CdC2O4 [P4_2/mmc, no. 131], at 300 K / ML-r²SCAN / lattice contribution to thermal conductivity in the isotopically pure limit: 3.4 W/(m·K)
BaAuSi (11-21) [P-6m2, no. 187] / ML-r²SCAN / γ_surf: 0.69 J m⁻²
La0.5Bi0.5InO3–K0.5Ag0.5NbO3 heterointerface, pseudomorphic on SrTiO3(001) / an ML model of a dielectric-dependent hybrid + SOC (remark: this method failed a lab check) / conduction band lineup (K0.5Ag0.5NbO3 measured from La0.5Bi0.5InO3): -1.80 eV
HfTi2O6 [C2/m] / ML-r²SCAN / hole effective mass: 1.89 m0
Y2Ru2B2C [C2/m], (510) surface / ML-r²SCAN / WF: 3.77 eV
Sc2TiSnO6 [Ibca], O vacancy / ML-HSE (remark: further charges may be stable) / ε(0/+) − Ev: 1.87 eV
largely disordered Tl3Mg on amorphous Al2O3 / ML-r²SCAN (remark: a learned potential made the glass; this method failed a lab check) / WF_eff: 3.62 eV
amorphous Sn0.51Zn0.45Zr0.04O1.55 / ML-r2SCAN+rVV10 (remark: a learned potential made the glass) / energy of formation: -1.78 eV/atom
Im-3m W(110) on Fm-3m Pd(111), fit 3 / ML-r2SCAN+rVV10 (remark: this method failed a lab check) / work per unit area to separate the interface into two free surfaces: 5.29 J m⁻²
Sr3Al2P4 (110) [Pnnm, no. 58], from the bulk band edges / ML-r2SCAN+rVV10 / E_vac − E_VBM: 3.16 eV
V5Ga4As4 [I4/m, no. 87] / ML-GGA-PBEsol / electrical resistivity at 300 K: 81 μΩ·cm
In2S3 [I4_1/amd, no. 141], hydrogen in an interstitial position (H_i) / ML-r2SCAN with HSE06 band edges (remark: further charges may be stable) / ε(0/+) − Ev: 1.84 eV
Mn [Im-3m, no. 229], dilute Ti impurity / ML-r²SCAN / enthalpy of dissolution of the solute from its elemental form: -0.40 eV
PbSrFe4O8 [P-31m, no. 162], at 300 K / ML-r2SCAN+U / lattice contribution to thermal conductivity in the isotopically pure limit: 1.69 W/(m·K)
ZnGeSe2 (01-12) [P3m1, no. 156], from the bulk band edges / ML-HSE / E_vac − E_VBM: 5.42 eV
Sr(SSiN)2 [Pmma, no. 51] / ML-r²SCAN / CBM effective mass: 0.65 m0